Estimated by a model fitted to DFT

compound, functional, remark, work of separation [J/m²]
AlP (100) [F-43m] on SnO (001) [P4/nmm], ML-estimated r2SCAN+rVV10, -, 0.72
InTe (100) [Fm-3m] on CsS (101) [Immm], ML-estimated r2SCAN+rVV10, this method failed a lab check: work of separation, 0.29
WTe2 (001) [Pmn21] on Ba4Sb2O (001) [I4/mmm], ML-estimated r2SCAN+rVV10, this method failed a lab check: work of separation, 0.49
TiB2 (10-11) [P6/mmm] on TaRu (101) [P4/mmm], ML-estimated r2SCAN+rVV10, -, 4.27
W (100) [Im-3m] on HfH2 (101) [I4/mmm], ML-estimated r2SCAN+rVV10, -, 3.92
Ta2Se (001) [P4/nmm] on CuS (0001) [P63/mmc], ML-estimated r2SCAN+rVV10, -, 0.71
Pt (110) [Fm-3m] on MnPd (101) [P4/mmm], ML-estimated r2SCAN+rVV10, -, 4.93
NiF2 (110) [P42/mnm] on GaN (100) [F-43m], ML-estimated r2SCAN+rVV10, -, 2.49